Estimated by a model fitted to DFT

ML-predicted HSE06 predicts that the 1NN complex of Bi substituting for Si with substitutional Pd on the Si site in silicon has a binding energy in the neutral charge state of 0.82 eV.